- Sn₂ZnAu₆(221) surface in #65: ML-r²SCAN+rVV10 surface formation energy 0.9 J/m²
- RuBi₃₁O₃₂Te₁₆ in #99: ML-r2SCAN estimated energy gap 0.4 eV
- ZnCdTe₂ in #160, Gd atom occupying a Cd lattice site, in the growth that favours it most: ML-r²SCAN+rVV10 with HSE06 band edges (remark: further charges may be stable) formation energy with the Fermi level at midgap 1.2 eV
- a-(B₂O₃)₀.₈₃₅(La₂O₃)₀.₁₀₇(SiO₂)₀.₀₅₈: ML-r²SCAN+rVV10 (remark: a learned potential made the glass) Young's modulus 46 GPa
- PtAgZn2 in P21212: ML-r2SCAN shear modulus 38 GPa
- junction between GaAs₀.₅Sb₀.₅ and In₀.₈₁₂₅Ga₀.₁₈₇₅As₀.₆₈₇₅P₀.₃₁₂₅, coherently strained to (001)-oriented AlAs₀.₂₅Sb₀.₇₅: ML-HSE06 with spin–orbit coupling (remark: this method failed a lab check) valence band offset ΔEv (positive if lower in the second layer) 0.5 eV
- a-W₄₃As₄Te₄₇S₆ (at.%): ML-r²SCAN+rVV10 (remark: a learned potential made the glass) Young's modulus 48 GPa
- single-layer phosphorene contacted by Ir(100): ML-r²SCAN+rVV10 with HSE06 band edges (remark: this method failed a lab check) Schottky barrier height for electrons 0.3 eV
- Li₂KSb in #225, at 300 K: ML-r²SCAN+rVV10 monoisotopic lattice thermal conductivity 3.2 W/m·K
- Co₂Ge₆Zr in #69: ML-r2SCAN estimated energy gap 0.0 eV
- cubic Laves phase HfMo₂(111)/tetragonal Hf₃Si₂(110) junction: ML-r²SCAN+rVV10 (remark: this method failed a lab check) W_sep 5.6 J/m²
- a-Ge₈Te₅Se₃₉S₄₈ (at.%): ML-r2SCAN (remark: a learned potential made the glass) dielectric constant κ (static) 7.0
- InAg₂AlSe₄ in #8: ML-r²SCAN+rVV10 effective mass of a hole (m*h) 0.7 m₀
- HTaO3 in P212121, (001) surface, from the bulk band edges: ML-HSE06 valence band maximum below the vacuum level 9.1 eV
- PtMg3 in Pm-3m: ML-PBEsol with spin–orbit coupling electron-phonon resistivity at 300 K 8 uOhm cm
- Cd₃TeSe₂ in #194: ML-HSE06 estimated energy gap 0.8 eV